Estimates, from a fitted model

# ML-estimated formation enthalpy [eV/atom]; ML-estimated volume per atom [Å³]; ML-estimated Debye temperature [K]; ML-estimated modulus of compression [GPa]; ML-estimated coefficient of linear thermal expansion [10⁻⁶ K⁻¹]
Bi2Te2.65Se0.35: -0.18 33.3 162 36.9 15.6
Li0.92In1.08: -0.28 19.95 239 38.6 27.1
sodium hexafluorocobaltate: -2.7 12.33 395 46.9 25.4
CeGa5SnPt2Rh: -0.73 17.88 253 119 12.5
SrLiP2H5O5: -1.7 11.88 353 26.7 22.3
Ti3N [R-3c]: -1.1 13.74 500 165 8.0
HfAl0.24Zn2.76: -0.31 16.28 311 110 14.7
Ir2SnTi [Fm-3m]: -0.63 15.53 274 223 9.9
RbPrF4: -4.0 16.63 291 55 19.6
RbCu2Se2: -0.62 22.8 192 36.6 30.3
RbMoO3: -2.1 13.04 499 164 10.8
W0.852Ta0.116Nb0.116Al0.916: -0.20 15.44 401 210 7.2
TbZn0.03Co0.97Se2.982: -1.2 20.6 245 73 13.3
NaMg3Pb3F19: -2.7 14.12 273 24.6 23.0
SiClN: -1.4 17.68 410 35.6 14.0
Ba17Fe3O7: -1.4 38.5 129 20.5 21.8
Fe2.63Ga0.0108Al0.1692O4: -1.8 10.18 573 203 9.5
Nb2H: -0.12 12.76 374 178 8.7
lanthanum monoxide: -3.1 17.13 357 129 11.1
Lu4Zr3O12: -3.9 12.67 472 170 8.7
iridium sesquiselenide [Pbcn]: -0.37 18.15 291 142 8.4
KAlBr4: -1.7 34.7 132 10.1 33.8
Cd9BSb6As: -0.03 27.3 166 49.4 13.3
Si0.45Ge0.55: -0.04 21.3 455 85 4.2